Q: What does ML-r2SCAN meta-GGA give for the Co6NiPt5 (011) surface (Immm)?
A: The surface energy is 2.16 J/m2.

Q: What does ML-r2SCAN meta-GGA give for the (11-23) surface of YCrO3 (R3c)?
A: The surface energy is 1.71 J/m2.

Task: estimate the ML-r2SCAN meta-GGA result for the HgGaTaCuP4 (101) surface (P21).
Answer: surface energy 0.64 J/m2

Q: What does ML-DFT (PBEsol) give for the ZrMnC2 (210) surface (P4/mmm)?
A: The surface energy is 1.92 J/m2.

Task: estimate the ML-r2SCAN+rVV10 result for the At6K7 (20-23) surface (P63/mmc).
Answer: surface energy 0.23 J/m2

Task: estimate the ML-r2SCAN meta-GGA result for the Y2Rh2In (100) surface (Immm).
Answer: surface energy 1.33 J/m2

Q: What does ML-r2SCAN meta-GGA give for the TaW2Mo (013) surface (Immm)?
A: The surface energy is 3.58 J/m2.

Task: estimate the ML-r2SCAN+rVV10 result for the (01-11) surface of Na3MoPC2OF10 (P3).
Answer: surface energy 0.26 J/m2

Q: What does ML-r2SCAN meta-GGA give for the AlB2 (11-20) surface (P6/mmm)?
A: The surface energy is 1.68 J/m2.

Q: What does ML-r2SCAN+rVV10 give for the LiAgInAlSe4 (101) surface (I-4)?
A: The surface energy is 0.57 J/m2.

Q: What does ML-r2SCAN+rVV10 give for the BaZnSi3P4 (011) surface (P21/m)?
A: The surface energy is 0.87 J/m2.

Q: What does ML-r2SCAN+rVV10 give for the IrBiSe (110) surface (P213)?
A: The surface energy is 1.37 J/m2.